Neural-network predictions for known or invented materials (not first-principles results).

With ML-r²SCAN+rVV10, we obtain for amorphous Si-Al-Zr-O (cation ratio Si:Al:Zr = 51:29:20) (remark: a learned potential made the glass) a gravimetric density of 3.1 g/cm3.

With ML-r²SCAN+rVV10 with HSE06 band edges, we obtain for the 1L SnSe2/Ag(110) interface (remark: this method failed a lab check) an n-type SBH of 0.0 eV.

Calculations on KLa8Ag7O24 (space group No. 3) with ML-r²SCAN (remark: without LO-TO splitting) yield a highest phonon wavenumber at q = 0 (without LO–TO splitting) of 642 1/cm.

Calculations on TlMoO2 (space group Pnna) with ML-r²SCAN yield an enthalpy of formation of -1.4 eV atom⁻¹.